Surrogate-model predictions

zinc blende carborundum, complex of phosphorus incorporated on the carbon sublattice and sulfur incorporated on the carbon sublattice; surrogate HSE (remark: shallow levels aren't counted); transition level above valence band (+3/+2) 1.89 eV
HfO2 (Pca21), As on O's site next to La on Hf's site; ML-HSE (remark: shallow levels aren't counted); transition level above valence band (+4/+2) 1.85 eV